# Neural-network predictions

We ran ML-DD-RSH-CAM on Mo on C's site in Hg2MoO4(CO3) (P21) (remark: further charges may be stable) and found that its (0/−1) acceptor level above the valence band is 4.23 eV. We ran ML-r²SCAN with HSE06 band edges on a nitrogen-for-oxygen substitution in orthorhombic perovskite PrInO3 (remark: further charges may be stable; 4f levels left out) and found that its (0/−1) acceptor level above the valence band is 1.96 eV. We ran ML-r²SCAN with HSE06 band edges on the cesium vacancy in orthorhombic KCsSeS (I212121) (remark: further charges may be stable) and found that its (0/−1) acceptor level above the valence band is 0.93 eV. When As vacancy in Na3InAs2 (P21/c) is calculated with ML-r²SCAN with HSE06 band edges (remark: further charges may be stable), the (0/−1) acceptor level above the valence band is 0.98 eV. We ran ML-DD-RSH-CAM on P vacancy in HgP2 (P43212) (remark: further charges may be stable) and found that its (0/−1) acceptor level above the valence band is 0.77 eV. We ran ML-HSE on a nitrogen-for-tellurium substitution in orthorhombic TeO2 (Fdd2) (remark: further charges may be stable) and found that its (0/−1) acceptor level above the valence band is 1.33 eV. We ran ML-r²SCAN with HSE06 band edges on a nitrogen-for-oxygen substitution in monoclinic Y3SbO3 (C2/m) (remark: further charges may be stable) and found that its (0/−1) acceptor level above the valence band is 0.00 eV. We ran ML-r²SCAN+rVV10 with HSE06 band edges on the arsenic self-interstitial in orthorhombic K2RbInAs2 (Cmce) (remark: further charges may be stable) and found that its (0/−1) acceptor level above the valence band is 0.72 eV. We ran ML-HSE on a magnesium-for-lanthanum substitution in orthorhombic LaAlO3 (Cmcm) (remark: further charges may be stable) and found that its (0/−1) acceptor level above the valence band is 0.94 eV. We ran ML-r²SCAN+rVV10 with HSE06 band edges on a lithium-for-cadmium substitution in tetragonal CdZnTe2 (P-4m2) (remark: further charges may be stable) and found that its (0/−1) acceptor level above the valence band is 0.04 eV. We ran ML-r²SCAN with HSE06 band edges on interstitial Rh in Na3AgO2 (Ibam) (remark: further charges may be stable) and found that its (0/−1) acceptor level above the valence band is 2.01 eV. When silicon in an interstitial position in trigonal ScHfTaO6 (P321) is calculated with ML-DD-RSH-CAM (remark: further charges may be stable), the (0/−1) acceptor level above the valence band is 5.72 eV. We ran ML-r²SCAN with HSE06 band edges on a tantalum-for-silicon substitution in monoclinic Zn2Si2SbAs3 (C2) (remark: further charges may be stable) and found that its (0/−1) acceptor level above the valence band is 1.00 eV. We ran ML-DD-RSH-CAM on N on S's site in AgZn3BiS5 (P1) (remark: further charges may be stable) and found that its (0/−1) acceptor level above the valence band is 0.38 eV. We ran ML-r²SCAN+rVV10 with HSE06 band edges on Ge on As's site in Sr3Si2As4 (C2/c) (remark: further charges may be stable) and found that its (0/−1) acceptor level above the valence band is 0.79 eV. We ran ML-r²SCAN with HSE06 band edges on a lithium-for-cadmium substitution in tetragonal Cd2GeSiP4 (I-4) (remark: further charges may be stable) and found that its (0/−1) acceptor level above the valence band is 0.02 eV.